Output of a DFT surrogate.

Crystal  Theory  Remark  Formation energy [eV/atom]
glassy As30Se53S17 (at.%)  ML-r2SCAN+D3  a learned potential made the glass  0.0
glassy Si0.63Sn0.22Y0.15O1.62N0.2  ML-r²SCAN  a learned potential made the glass  -2.6
glassy Ga59Si22As19 (at.%)  ML-r2SCAN+D3  a learned potential made the glass  -0.4
amorphous Si45Sc28Y27 oxide  ML-r²SCAN  a learned potential made the glass  -3.4
glassy Si0.6Y0.24La0.11Ta0.05O0.98N0.58  ML-r²SCAN  a learned potential made the glass  -2.5
amorphous Ge10Si9Te81  ML-r2SCAN+D3  a learned potential made the glass  0.1
glassy Al2O3–Ga2O3 (76 mol% Al2O3, 24 mol% Ga2O3)  ML-r²SCAN  a learned potential made the glass  -2.9
glassy Sb23Te37Se35S5 (at.%)  ML-r2SCAN+D3  a learned potential made the glass  0.0
glassy Ge37Si34Se29 (at.%)  ML-r2SCAN+D3  a learned potential made the glass  -0.1
amorphous Si57Sc22Ta13Y8 oxynitride with 14% N  ML-r²SCAN  a learned potential made the glass  -2.8
amorphous Ti51Te49 oxynitride with 36% N  ML-r²SCAN  a learned potential made the glass  -1.5
glassy (SiO2)0.802(Al2O3)0.13(TiO2)0.068  ML-r²SCAN  a learned potential made the glass  -3.0
glassy Ga23Ge36Se41 (at.%)  ML-r2SCAN+D3  a learned potential made the glass  -0.3
glassy (Al2O3)0.333(SiO2)0.551(Sc2O3)0.116  ML-r²SCAN  a learned potential made the glass  -3.1
glassy (SiO2)0.441(MgO)0.287(SrO)0.246(Sc2O3)0.026  ML-r²SCAN  a learned potential made the glass  -3.1
glassy Ge16As42Se31S11 (at.%)  ML-r2SCAN+D3  a learned potential made the glass  0.0